To the reader: each result here is what a machine-learned model estimates the named functional would give, not a calculation or measurement. Some random noise has been added.

Note that the estimated HSE06 binding energy for the first-neighbour pair formed by the Sn_Hf substitutional defect and a single Ba atom replacing Hf in hafnon, HfSiO4 (remark: all defects neutral) is about 0.75 eV.
Estimated HSE06 | the Ga-on-W substitution in the first coordination shell of vanadium occupying one W site in bulk 2H-WS2 | neutral-state binding energy | about 0.5 eV
For the pairwise binding energy for Bi at a site normally held by Sn and one Cr atom in an interstitial position side by side in SnO (P4/nmm) (remark: all defects neutral), the estimated HSE06 value is about 1.67 eV.
Note on the Ti_i defect with Nb at an interstitial site as its nearest neighbour in Si3N4 (remark: all defects neutral): defect-pair binding energy with estimated HSE06 is 1.52 eV.
According to estimated HSE06, the complex binding energy (sum of the two neutral formation energies minus that of the neutral pair) for a single N atom replacing O and a single Li interstitial side by side in LaAlO3 (R-3c) equals 3.5 eV.
In estimated HSE06, the binding energy (neutral pair relative to its separate neutral parts, positive if bound) associated with a single Ru adatom in the first coordination shell of the Sr_W substitutional defect in monolayer WSe2 is 1.9 eV.
For the neutral-state binding energy for P substituting for S paired with one H atom in place of a host S atom at nearest-neighbour distance in monolayer MoS2, the estimated HSE06 value is 1.38 eV.
Density functional theory with estimated HSE06 puts the neutral-state binding energy for a single O vacancy with Si substituting for O as its nearest neighbour in rutile TiO2 at about -0.2 eV.
Density functional theory with estimated HSE06 puts the binding energy (drop in energy from two distant neutral defects to one neutral pair) for a complex of one Cd atom in place of a host Sn atom and the Pt_Sn substitutional defect at nearest-neighbour separation in SnO2 at 0.82 eV.
Estimated HSE06 | the nearest-neighbour pair of the Ga-on-Zn substitution and the Ge_Zn substitutional defect in ZnSe (F-43m) | neutral-pair binding energy | 1.0 eV
Estimated HSE06 puts the binding energy (drop in energy from two distant neutral defects to one neutral pair) for C with one As atom in place of a host C atom sitting right next to a single Fe interstitial at about 1.5 eV.
Within the estimated HSE06 approximation, the defect-pair binding energy (all species neutral, positive for attraction) for the Ge_C substitutional defect next to substitutional W in diamond takes the value -0.38 eV.
With the estimated HSE06 functional, the neutral-pair binding energy for a complex of a single Sc interstitial and Li at an interstitial site at nearest-neighbour separation in bulk 2H-MoS2 works out to 0.9 eV.
Note that the estimated HSE06 neutral-state binding energy for As substituting for O immediately neighbouring C substituting for O in litharge-type SnO is 0.9 eV.
